ML estimates for real and hypothetical materials (not simulated directly):

interface of β-(AlxGa1−x)2O3 (x = 0.25) with β-AlxIn1−xGaO3 (x = 0.75), (010) orientation, at the in-plane lattice constant of β-Al1.25In0.5Ga0.25O3 / an ML model of a dielectric-dependent hybrid + SOC (remark: this method failed a lab check) / hole barrier from the first layer into the second: 0.07 eV
a-Al2O3 with a largely disordered AuY metal gate / ML-DFT-r2SCAN (remark: a learned potential made the glass; this method failed a lab check) / effective work function: 3.40 eV
a-HfO2 with a crystalline Ni3Zr metal gate / ML-DFT-r2SCAN (remark: a learned potential made the glass; this method failed a lab check) / effective work function: 3.92 eV
LaTaN2 in P63/mmc, neutral missing nitrogen atom (v_N), N-rich / ML-DFT-r2SCAN / defect formation energy: 3.72 eV
Ga2V2Ru3O12 in Pna21 / ML-r2SCAN+U / shear modulus: 94 GPa
Rb3BaGa2B5O13 in P21212, (011) surface, from the bulk band edges / ML-DFT-r2SCAN / ionization potential: 5.89 eV
BaF2 in C2/m, (2 0 -1)-oriented surface / ML-r2SCAN+rVV10 / ionization potential: 7.62 eV
NaSr3Sb2H in Immm / ML-r2SCAN+rVV10 / bulk modulus: 36.1 GPa